Estimates, from a fitted model

For each compound: ML-estimated band gap [eV]; ML-estimated room-temperature thermal conductivity [W/mK]; ML-estimated bulk modulus [GPa]
WO1.8S1.2 (Pnma): 1.95, 5.5, 48.8
CdAgPS3: 2.58, 0.69, 41.2
PrZn0.95Pt0.05AsO: 1.63, 2.61, 83
Cu0.89Si0.104Ge2.496P2.5 (F-43m): 1.10, 3.82, 69
K3Ga3Ge6.3Si0.7S20: 3.22, 1.06, 27.6
KGeTaSe5: 1.39, 0.82, 20.8
CsSn0.08Ge0.92Br3: 2.36, 0.438, 14.0
Er3SbS6 (Pnnm): 1.79, 0.95, 61